Estimates for ideal, clean interfaces

| Formula | Method | Work per unit area to separate the interface into two free surfaces [J/m2] |
|---|---|---|
| Rb2Se(111) (Fm-3m) grown on B6O(01-12) (R-3m) | surrogate r2SCAN+rVV10 | 0.76 |